CaNbB4 (space group P2/c, no. 13); ML-r²SCAN; shear modulus: 156 GPa
Ti4Be2Al3FeSi6 (space group Imm2); ML-r²SCAN; shear modulus: 113 GPa
LaGaGeSb (space group P1, no. 1); ML-r²SCAN; shear modulus: 33.4 GPa
CaAl2TiO6 (space group C2/c); ML-r²SCAN; shear modulus: 52 GPa